Formula	Method	Estimated E$_g$(Al$_{0.3125}$Ga$_{0.6875}$Sb) [eV]
AlGaSb (31.25% Al)/GaSb heterojunction on a (001) InP substrate	ML-HSE06 + SOC	0.9